{"formula": "F-43m ZnTe(110) on P63/mmc TaS2(0001), fit 2", "xc": "ML-r2SCAN+rVV10", "remark": "this method failed a lab check", "work of separation [J m-2]": 0.26}
{"formula": "Sr3Re9Si4B2Os3", "sg": "P-4m2", "case": "(110) surface", "xc": "ML-r2SCAN meta-GGA", "surface energy σ [J m-2]": 1.80}
{"formula": "Te-doped Ir at 750 K", "xc": "ML-r2SCAN meta-GGA", "intergranular segregation free energy [eV]": -1.31}
{"formula": "a-Al0.7La0.3O1.5/Si3Ge interface", "xc": "ML-r2SCAN with hybrid band edges", "remark": "a learned potential made the glass; this method failed a lab check", "conduction band offset (CBO, Al0.7La0.3O1.5 relative to Si3Ge) [eV]": 2.12}
{"formula": "C10H20I2NiGe4O10", "sg": "P-1", "xc": "ML-HSE06 hybrid DFT", "predicted VBM–CBM gap [eV]": 3.88}
{"formula": "(1 0 2)-oriented orthorhombic HfNbNi2 surface", "sg": "P212121, no. 19", "xc": "ML-r2SCAN meta-GGA", "vacuum work function [eV]": 4.01}
{"formula": "C12H8O4Pb", "sg": "C2/c", "xc": "ML-r2SCAN+rVV10", "hole mass [m₀]": 4.5}
{"formula": "a-Sr0.8Ga0.2O0.8N0.2/4H-SiC interface", "xc": "ML-r2SCAN with hybrid band edges", "remark": "a learned potential made the glass; this method failed a lab check", "conduction band offset (CBO, Sr0.8Ga0.2O0.8N0.2 relative to 4H-SiC) [eV]": -0.80}